amorphous W48La38Bi14 oxide by ML-DFT-r2SCAN (remark: a learned potential made the glass) => static dielectric constant 16
amorphous Ga29Sb27Se27Te17 by ML-DFT-r2SCAN (remark: a learned potential made the glass) => static dielectric constant 22
glassy SiAlOxNy (Si:Al = 96:4, O:N = 67:33) by ML-DFT-r2SCAN (remark: a learned potential made the glass) => static dielectric constant 5.4
amorphous As19Hf11Te70 by ML-DFT-r2SCAN (remark: a learned potential made the glass) => static dielectric constant 27
glassy Ta₀.₄₄Zr₀.₂₈Ge₀.₁₆Bi₀.₁₂O₂.₁₆ by ML-DFT-r2SCAN (remark: a learned potential made the glass) => static dielectric constant 18
glassy Ge₀.₄₇Te₀.₀₈Se₀.₁S₀.₃₅ by ML-DFT-r2SCAN (remark: a learned potential made the glass) => static dielectric constant 18
glassy P₀.₈₇Pb₀.₀₉Si₀.₀₄O₂.₃₄₅ by ML-DFT-r2SCAN (remark: a learned potential made the glass) => static dielectric constant 6.2
glassy Sn₀.₄₅Zn₀.₃₄Mg₀.₂₁O₁.₄₅ by ML-DFT-r2SCAN (remark: a learned potential made the glass) => static dielectric constant 14
glassy Hf₀.₆₉Al₀.₂₅Ti₀.₀₆O₁.₈₇₅ by ML-DFT-r2SCAN (remark: a learned potential made the glass) => static dielectric constant 17
glassy Zr₀.₈₃Mg₀.₁₇O₁.₈₃ by ML-DFT-r2SCAN (remark: a learned potential made the glass) => static dielectric constant 23
glassy Ba₀.₄₁Al₀.₄Zr₀.₁₉O₁.₃₉ by ML-DFT-r2SCAN (remark: a learned potential made the glass) => static dielectric constant 13
glassy Ta₀.₆₃Si₀.₂₄Al₀.₁₃O₂.₂₅ by ML-DFT-r2SCAN (remark: a learned potential made the glass) => static dielectric constant 11
glassy SiCaBYOxNy (Si:Ca:B:Y = 50:27:14:9, O:N = 56:44) by ML-DFT-r2SCAN (remark: a learned potential made the glass) => static dielectric constant 10
glassy BAlOxNy (B:Al = 55:45, O:N = 36:64) by ML-DFT-r2SCAN (remark: a learned potential made the glass) => static dielectric constant 8
amorphous La52Hf30Pb13Si5 oxide by ML-DFT-r2SCAN (remark: a learned potential made the glass) => static dielectric constant 23
glassy NbYOxNy (Nb:Y = 68:32, O:N = 38:62) by ML-DFT-r2SCAN (remark: a learned potential made the glass) => static dielectric constant 29
glassy Si₀.₆₆Ta₀.₃₄O₂.₁₇ by ML-DFT-r2SCAN (remark: a learned potential made the glass) => static dielectric constant 6.9
amorphous Ge56Cu44 oxide by ML-DFT-r2SCAN (remark: a learned potential made the glass) => static dielectric constant 9
amorphous Sb10In6Ge5Se79 by ML-DFT-r2SCAN (remark: a learned potential made the glass) => static dielectric constant 14
glassy In₀.₅₁Zn₀.₃Ga₀.₁₉O₁.₃₅ by ML-DFT-r2SCAN (remark: a learned potential made the glass) => static dielectric constant 15
glassy ZrYOxNy (Zr:Y = 61:39, O:N = 50:50) by ML-DFT-r2SCAN (remark: a learned potential made the glass) => static dielectric constant 25
glassy Y₀.₆₁Ge₀.₃₉O₁.₆₉₅ by ML-DFT-r2SCAN (remark: a learned potential made the glass) => static dielectric constant 15
amorphous La65C35 oxide by ML-DFT-r2SCAN (remark: a learned potential made the glass) => static dielectric constant 19
glassy Zn₀.₈₄W₀.₁Mg₀.₀₆O₁.₂ by ML-DFT-r2SCAN (remark: a learned potential made the glass) => static dielectric constant 14